| formula | symmetry | method | result |
|---|---|---|---|
| AgCuAlF6 | C2/c, no. 15 | ML-r²SCAN | bulk modulus 51.9 GPa |
| NaTh2S3 | R3, no. 146 | ML-r²SCAN | plasma frequency 2.68 eV |